Surrogate-model predictions

| Formula | Symmetry | System | Functional | Result |
|---|---|---|---|---|
| Al2O3 | - | vacancy-mediated Fe_Al (V_Al partner) [-2], θ-phase | ML-estimated HSE06 | energy barrier for diffusion (excluding formation) 2.79 eV |
| β-SiC | - | interstitial H atom directly beside Zn occupying one C site | ML-predicted HSE06 | binding energy (positive if they attract) (Zn_C(-2) + H_i(+1) → Zn_C–H_i(-1)) 2.3 eV |
| monoclinic HfO2 | P21/c | Mn_Hf-Na_Hf complex | ML-predicted HSE06 | binding energy at E_F = the conduction band's bottom -1.75 eV |